1. FeSbS₃ homobilayer: ML-r²SCAN+rVV10 (remark: this method failed a lab check) work of separation 0.330 J/m²